| crystal | symmetry | system | functional | remark | charge-state transition level (-/0) referenced to the VBM [eV] |
|---|---|---|---|---|---|
| C₁₅H₁₃F | Cc, no. 9 | S substitutional on F | ML-r²SCAN+rVV10 with HSE06 band edges | further charges may be stable | 2.49 |
| potassium metaphosphate | P2₁/c, no. 14 | N substitutional on O | ML-r²SCAN with HSE06 band edges | further charges may be stable | 2.71 |
| cubic diamond (carbon) | - | substitutional B impurity | ML-r2SCAN meta-GGA | further charges may be stable | 0.57 |
| Mn₂MoO₄ | C2/c, no. 15 | Co substitutional on Mn | ML-HSE06 hybrid DFT | further charges may be stable | 2.01 |
| SrHf₂O₅ | Pnma, no. 62 | Hf vacancy defect | ML-r²SCAN with HSE06 band edges | further charges may be stable | 1.69 |
| MgH₂As₂O₇ | C2/c, no. 15 | Cu substitutional on O | ML-HSE06 hybrid DFT | further charges may be stable | 4.09 |
| Na3Dy3Te4Se2 | P-4 | Sc on Dy's site | ML-r²SCAN+rVV10 with HSE06 band edges | further charges may be stable; 4f levels left out | 2.00 |
| Sr₃InRhO₆ | R3̄c, no. 167 | N substitutional on O | ML-HSE06 hybrid DFT | further charges may be stable | 1.64 |
| BiSbTe3 | R3m | N on Bi's site | ML-DD-RSH-CAM | further charges may be stable | 0.19 |
| Ag₃NSeO₃ | R3c, no. 161 | S substitutional on N | ML-HSE06 hybrid DFT | further charges may be stable | 1.29 |
| As₂SeS₂ | P2₁/c, no. 14 | P substitutional on Se | ML-DD-RSH-CAM | further charges may be stable | 0.93 |
| CaAl₂Te₄ | P4/nbm, no. 125 | Mn substitutional on Al | ML-HSE06 hybrid DFT | further charges may be stable | 0.30 |
| silicon oxide phosphate | R3̄, no. 148 | Al substitutional on Si | ML-r²SCAN with HSE06 band edges | further charges may be stable | 1.73 |
| Zn₄Te₃S | P4̄3m, no. 215 | O substitutional on S | ML-HSE06 hybrid DFT | further charges may be stable | 1.82 |
| CuHgSeBr | Pmma, no. 51 | interstitial H | ML-r²SCAN+rVV10 with HSE06 band edges | further charges may be stable | 1.07 |
| stannite-type copper zinc tin sulphide | - | N substitutional on S | ML-HSE06 hybrid DFT | further charges may be stable | 0.46 |
| Cu2InGaS4 | I-4 | N on S's site | ML-HSE06 hybrid DFT | further charges may be stable | 0.49 |
| Ga2TeSe | P1 | S on Se's site | ML-DD-RSH-CAM | further charges may be stable | 1.75 |
| discandium trisulfide | P1̄, no. 2 | Cr substitutional on Sc | ML-r²SCAN with HSE06 band edges | further charges may be stable | 1.79 |
| Ga₄SiO₈ | C2/m, no. 12 | antisite Ga on the Si sublattice | ML-r²SCAN with HSE06 band edges | further charges may be stable | 1.25 |
| Ag₂GeTe₂S | Cmc2₁, no. 36 | N substitutional on Te | ML-DD-RSH-CAM | further charges may be stable | 0.08 |
| Ga₄GeO₈ | C2/m, no. 12 | N substitutional on O | ML-HSE06 hybrid DFT | further charges may be stable | 2.31 |
| CaSb3O(PO4)3 | P21/m | Sb vacancy | ML-HSE06 hybrid DFT | further charges may be stable | 1.10 |
| thallium gallium selenide | C2/c, no. 15 | Ga vacancy defect | ML-HSE06 hybrid DFT | further charges may be stable | 0.26 |